At the ML-r2SCAN+rVV10 level, RuAl (110)/BaO-terminated BaZrO3 (001) (remark: this method failed a lab check) shows an interface separation energy of 0.87 J/m2.
According to ML-r2SCAN, Ca2Fe7O11 in C2/m has an ε∞ of 6.63.
At the ML-RPBE level, the (103) surface of PaS2Ir2 in I4/mmm shows an Ead of H using RPBE of -0.15 eV.
According to ML-r2SCAN, triclinic Li4CaN2 in P-1 (for T = 300 K) has an isotopically pure lattice thermal conductivity of 5.4 W/m-K.